ML-r2SCAN meta-GGA gives trigonal Mn3Be2Zn6Si4Ni (P-3m1, No. 164) an absolute value of the spin polarization at EF of 0.5 %.

ML-r2SCAN meta-GGA gives tetragonal ZnGa3Sn2Pd3Rh3 (I4/mmm, No. 139) an interband ε2 averaged over 800–2500 nm of 27.7.

ML-r2SCAN meta-GGA gives Sr2Li8Mg3Ni3P4 (I-4) a spectral reflectance R(λ) at 650 nm of 34.5 %.

ML-r²SCAN+rVV10 gives monoclinic Na3La2CeS6 (C2/m, No. 12) a predicted Eg^dir of 0.92 eV.